These calculated values have been blurred a little, so none is exact

* quartz (O2Si) [P3_221, #154], Hf_{Si}-V_{O} pair: approximate HSE06 (remark: Hf_Si–v_O(+2) may not be converged) (+2/0) transition level below the conduction band 5.1 eV